crystal & space group & system & theory & remark & VBM depth below vacuum [eV] \\
\hline
SnS2 & R-3m & (0001) surface, from the bulk band edges & ML-r²SCAN+rVV10 & - & 6.99 \\
ordered AsTe$_{0.5}$Se$_{2.5}$ (131) surface & Cmcm, orthorhombic & from the bulk band edges & ML-r2SCAN meta-GGA & - & 5.09 \\
RuSbP & Pmn21 & (230) surface, from the bulk band edges & ML-HSE06 hybrid DFT & - & 5.04 \\
F$_{2}$S (11-20) surface & P6$_{3}$mc, hexagonal & from the bulk band edges & ML-r²SCAN+rVV10 & - & 7.03 \\
HfCu$_{6}$La$_{4}$S$_{10}$ (1-13) surface & P-1, triclinic & from the bulk band edges & ML-HSE06 hybrid DFT & - & 5.03 \\
HLa$_{4}$NiO$_{8}$ (001) surface & P2$_{1}$, monoclinic & from the bulk band edges & ML-HSE06 hybrid DFT & - & 5.19 \\
KAs4O6(N3) & P6/mmm & (11-20) surface, from the bulk band edges & ML-HSE06 hybrid DFT & - & 5.68 \\
SnSrOSe$_{2}$ (011) surface & P2$_{1}$2$_{1}$2$_{1}$, orthorhombic & from the bulk band edges & ML-HSE06 hybrid DFT & - & 5.76 \\
C$_{12}$H$_{10}$N$_{4}$O$_{6}$ (-111) surface & P-1, triclinic & from the bulk band edges & ML-HSE06 hybrid DFT & - & 6.84 \\
CH$_{6}$N$_{2}$OS (10-12) surface & P3$_{2}$21, trigonal & from the bulk band edges & ML-r2SCAN meta-GGA & - & 5.73 \\
NiSiO$_{3}$ (01-12) surface & R-3, rhombohedral & from the bulk band edges & ML-r²SCAN+U & - & 6.93 \\
Bi$_{2}$CdBa$_{2}$S$_{6}$O$_{24}$ (110) surface & P1, triclinic & from the bulk band edges & ML-r2SCAN meta-GGA & - & 7.60 \\
Al$_{4}$CdSb$_{4}$Se (11-20) surface & R3m, rhombohedral & from the bulk band edges & ML-r²SCAN+rVV10 & - & 5.10 \\
ordered Cd$_{0.5}$Hg$_{0.5}$Te (010) surface & Pmc2$_{1}$, orthorhombic & from the bulk band edges & ML-HSE06 hybrid DFT & - & 5.48 \\
Pb$_{3}$Se$_{4}$ (10-1) surface & P2$_{1}$, monoclinic & from the bulk band edges & ML-HSE06 hybrid DFT & - & 5.17 \\
RbY(SO3)Cl2 & P-1 & (011) surface, from the bulk band edges & ML-r2SCAN meta-GGA & - & 7.47 \\
FeAs$_{2}$O$_{4}$ (301) surface & P4$_{2}$/mbc, tetragonal & from the bulk band edges & ML-HSE06 hybrid DFT & - & 5.55 \\
Ca$_{5}$Sb$_{3}$O$_{12}$F (101) surface & P-1, triclinic & from the bulk band edges & ML-r2SCAN meta-GGA & - & 6.04 \\
ErHSe & P-6m2 & (10-13) surface, from the bulk band edges & ML-r2SCAN meta-GGA & 4f levels left out & 4.60 \\
ZnLi$_{2}$SiTe$_{4}$ (110) surface & I-42m, tetragonal & from the bulk band edges & ML-r²SCAN+rVV10 & - & 5.53 \\
Ga$_{2}$CaO$_{4}$ (001) surface & Pnma, orthorhombic & from the bulk band edges & ML-r2SCAN meta-GGA & - & 5.63 \\
AlCa$_{3}$N$_{3}$ (010) surface & Cmce, orthorhombic & from the bulk band edges & ML-HSE06 hybrid DFT & - & 2.89 \\
AlCuAt$_{4}$ (110) surface & I-4, tetragonal & from the bulk band edges & ML-r2SCAN meta-GGA & - & 5.59 \\
CuAs$_{2}$O$_{6}$ (11-20) surface & P-31m, trigonal & from the bulk band edges & ML-r2SCAN meta-GGA & - & 7.74 \\